Crystal	Space group	Case	Method	Remark	Result
CdGa4Sb4Te	P-1	Ga_Cd	ML-HSE06	further charges may be stable	(+1/0) thermodynamic transition level below the conduction band edge 0.02 eV
La2Pd3In4	Pnma	-	ML-r2SCAN	-	electrical resistivity times electron MFP 27.5 ×10⁻¹⁶ Ω m²